Estimates for ideal, clean interfaces

pentamolybdenum trisilicide (101)/thallium (0001) interface by ML-estimated r2SCAN+rVV10 (remark: this method has passed no lab check, and failed one on pairs that react) => work of separation 1.7 J/m²
Pnma BaBr2(001) on P63/mmc GaSe(0001) by ML-estimated r2SCAN+rVV10 => work of separation 0.2 J/m²